# Estimates from a network trained on simulations for real and hypothetical materials

With ML-HSE06+SOC, we obtain for the Zn$_{0.375}$Cd$_{0.625}$Se–In$_{0.5625}$Al$_{0.4375}$As heterointerface, pseudomorphic on InP(110) (remark: this method failed a lab check) a valence-band offset (first layer minus the second layer) of -0.66 eV.